Formula & Symmetry & System & Functional & Result \\
\hline
RhTe$_6$Au & C2/m & - & ML-DFT (r2SCAN) & ΔH$_f$ -0.14 eV/atom \\
Rh$_4$PtGa$_5$ & P4/mmm & - & ML-DFT (r2SCAN) & ΔH$_f$ -0.67 eV/atom \\
SrTa$_2$Si$_2$ & I4/mmm & - & ML-PBEsol + SOC & ρ(300 K) 33.5 micro-ohm cm \\
Ba$_2$Ca$_2$MgAs$_4$ & P2$_1$/c & - & ML-r²SCAN+rVV10 & ΔH$_f$ -1.28 eV/atom \\
Cr$_2$(CO$_2$)$_3$ (01$\bar{1}$2) & R$\bar{3}$c & from the bulk band edges & ML-hybrid DFT (HSE06) & ionization energy 6.56 eV \\
CdSiP2 & I-42d & (103) surface, from the bulk band edges & ML-hybrid DFT (HSE06) & ionization energy 5.86 eV \\
NdMo$_2$SbO$_9$ & C2/c & - & ML-DFT (r2SCAN) & m$_h$ 13.3 m_0 \\
Pb$_2$ZrTiO$_6$ (110) [perovskite (100)] on a rhombohedral Al$_2$O$_3$ (0001) substrate & - & - & ML-r²SCAN+rVV10 with HSE06 band edges & barrier height for holes going from Pb$_2$ZrTiO$_6$ to Al$_2$O$_3$ 1.24 eV \\
C$_3$H$_{10}$Cl$_3$CdN & P2$_1$/c & - & ML-r²SCAN+rVV10 & CBM effective mass 0.85 m_0 \\
BaScPd$_4$P$_4$ (001) & P4/mmm & - & ML-DFT (r2SCAN) & CO adsorption energy (r2SCAN) -0.83 eV \\
Cr$_2$IrPt & Pmma & - & ML-DFT (r2SCAN) & plasma energy ħω_p 4.15 eV \\
ordered Mg$_{0.5}$Zn$_{0.5}$P$_2$ & Pc & - & ML-r²SCAN+rVV10 & shear modulus G 33.0 GPa \\